Estimates, from a fitted model

Columns: ML-estimated elastic stiffness constant C12 [GPa]; ML-estimated thermal conductivity [W/(m K)]; ML-estimated Vickers hardness [gigapascals]; ML-estimated formation enthalpy [eV/atom]; ML-estimated T_m [K]
NaGaSe2 = 26.6 1.62 1.31 -1.02 1000
Tm2MnAl4Si2 = 59 16.0 4.96 -0.54 1500
Bi0.658Te0.31As0.042Pd0.99 = 79 12.1 2.66 -0.36 970
Sr3AlBSi3O12 = 68 2.19 8.6 -3.35 1900
Fe0.94O0.94Te0.06 = 118 3.79 5.5 -1.39 1500
Ba0.982Ni0.018O2H2 = 30.3 2.57 2.11 -1.92 970
Mg3Eu2Si3O12 = 79 5.2 10.1 -3.29 1800
Ag0.94Au0.06 = 92 317 1.52 0.00 1200
GeRh3 = 184 12.2 4.99 -0.36 1600
ErFeZn4Ge2 = 58 12.0 4.71 -0.32 1100
cubic KCl0.2Br0.8 [Fm-3m] = 6.5 2.78 0.080 -2.08 990
TlNi3 = 115 10.1 3.52 0.07 1200
FPt0.7V0.3 = 83 3.27 4.64 -1.68 1200
DyVTe4 = 20.6 2.51 1.77 -0.81 1300
NaFe3F9 = 45.0 2.80 3.30 -2.61 1100
GaPd3 = 145 38.7 2.98 -0.51 1500
NaCdF3 = 39.3 2.27 1.16 -2.62 1100
NdPd2Pb = 80 10.5 2.84 -0.77 1500
cubic LiRh3 [Pm-3m] = 141 56 1.86 -0.10 1600
Rb3FeF6 = 23.5 1.50 1.59 -2.89 1000
Cd2Ge = 38.1 12.1 2.08 0.01 710
Cs2AgBiBr5.9I0.1 = 18.1 0.337 0.73 -1.25 820
CoTe = 62 15.1 3.41 -0.20 1300
Mg3SnNi2 = 53 32.8 5.3 -0.28 1100
MnAlAg2 = 85 44.9 2.08 -0.09 1200
Cs3Ni4Pd2F15 = 41.3 1.63 3.70 -2.31 1100
Ta1.78Nb0.22Al20.2 = 56 21.2 4.14 -0.15 1200
Fe2.03Ni1.97 = 108 146 1.59 -0.06 1700
BrN = 5.5 2.03 0.54 0.23 240
Mg3Tm2SeO5 = 87 3.64 6.5 -3.21 2200
Rh0.01Au0.99 = 164 252 0.92 0.03 1300
SbSe = 26.2 1.03 1.07 -0.23 890